Properties predicted by machine learning for materials that may not exist.

At the ML-r2SCAN+rVV10 with HSE06 band edges level, ML GaTe in contact with TiN (100) (remark: this method failed a lab check) shows an n-type Schottky barrier of 0.2 eV.